Machine-learning estimates, not calculations

At the estimated HSE06 level, a nearest-neighbor pair of interstitial silicon and a bismuth atom occupying a silicon site in 3C-SiC in F-43m (remark: shallow levels aren't counted) shows a +2/+1 level below the conduction band minimum of 0.8 eV.

At the ML-HSE06 level, As on Cu's site next to interstitial N in Cu2O in Pn-3m (remark: shallow levels aren't counted) shows a 0/-1 transition level relative to the CBM (downward) of 0.31 eV.

According to ML-estimated HSE06, chlorine in place of one oxygen atom next to an extra, interstitial oxygen atom in bixbyite In2O3 (remark: shallow levels aren't counted) has a +1/-1 thermodynamic level below the CBM of 0.77 eV.

At the estimated HSE06 level, the As_i-Cr_i complex in cubic BAs in F-43m (remark: shallow levels aren't counted) shows a distance of the +1/0 level below the conduction band of 1.19 eV.

According to ML-HSE06, a complex of Li at a site normally held by Zn and the H interstitial at nearest-neighbour separation in ZnTe in F-43m (remark: shallow levels aren't counted) has a charge transition level (0/-2) below the conduction band minimum of 0.6 eV.

At the ML-HSE06 level, the P_O-Cr_i complex in α-quartz SiO2 (remark: shallow levels aren't counted) shows a CBM-referenced depth of ε(+3/+2) of 7.02 eV.

At the surrogate HSE06 level, Hf on Mo's site next to In on Mo's site in bulk 2H-MoS2 (remark: shallow levels aren't counted) shows a distance of the -2/-3 level below the conduction band of 0.46 eV.

According to estimated HSE06, Zn on Si's site next to interstitial Fe in silicon (remark: shallow levels aren't counted) has a +1/0 level below the conduction band minimum of 0.99 eV.

At the ML-HSE06 level, the nearest-neighbour configuration of one N atom in place of a host O atom and one Se atom in place of a host O atom in polar orthorhombic HfO2 (remark: shallow levels aren't counted) shows a E_C − ε(+5/+3) of 4.85 eV.

At the ML-estimated HSE06 level, one Al atom in place of a host Hf atom in the first coordination shell of one In atom in place of a host Zr atom in Hf0.5Zr0.5O2 in hafnia's polar orthorhombic form, with Hf and Zr in alternate (001) planes (remark: shallow levels aren't counted) shows a transition level below conduction band (0/-2) of 4.14 eV.

At the surrogate HSE06 level, a nearest-neighbor pair of a N vacancy and Hf at a Ga site in wurtzite GaN in P63mc (remark: shallow levels aren't counted) shows a transition level below conduction band (+1/0) of 0.79 eV.

According to estimated HSE06, the Ni interstitial and the H_i defect on neighbouring sites in SiGe, ordered as zinc blende (the real alloy is random) (remark: shallow levels aren't counted) has an energy of the +1/0 transition below the conduction band bottom of 0.67 eV.

At the ML-HSE06 level, a nearest-neighbor pair of W replacing a Ga atom and substitutional P on the Ga sublattice in zinc-blende GaP (remark: shallow levels aren't counted) shows a depth of the +2/+1 level below the CBM of 1.42 eV.

At the ML-estimated HSE06 level, a complex of an interstitial Li atom and a single N atom replacing O at nearest-neighbour separation in monoclinic ZrO2 (remark: shallow levels aren't counted) shows a +5/+3 level below the conduction band minimum of 3.73 eV.

According to ML-estimated HSE06, the nearest-neighbour pair of a single Cd atom replacing Al and La on the Al sublattice in alpha-Al2O3 (remark: shallow levels aren't counted) has a +1/0 transition level relative to the CBM (downward) of 7.36 eV.